Estimates from a network trained on simulations (not simulated directly)

Compound & Space group & System & Functional & Coherences' conductivity κC as a percentage of total lattice thermal conductivity \\
\hline
SrSiN₂ & Cmce & at a temperature of 300 K & ML-r2SCAN & 5 \\
ScCa₂BiO₆ & R3 & at a temperature of 300 K & ML-r2SCAN & 4 \\
Be₂PN₃ & Cmc2₁ & at a temperature of 300 K & ML-r2SCAN & 0 \\
Sr3TbO3Cl3 & Pnma & at 300 K & ML-r2SCAN & 21 \\